Learned estimates of DFT results (not simulated directly)

Compound; Symmetry; Method; Highest plasma frequency ωp in any direction [eV]
Sr2RhPtZn4; Amm2; ML-r²SCAN; 4.9
Co10Ti3Pu3Ca6P12; Cmmm; ML-r²SCAN; 1.8
Sr2Au4Ge3Hf; P-4m2; ML-r²SCAN; 4.0
Nb2HfCl4; I4/mmm; ML-r²SCAN; 2.6
CeGePd; C2/m; ML-r²SCAN; 2.3
Pd5Mn2Ge; Pbam; ML-r²SCAN; 3.1
Os9Cr3Ti4Hf2; P-3m1; ML-r²SCAN; 2.9
Al2AuMg8; Imm2; ML-r²SCAN; 5.7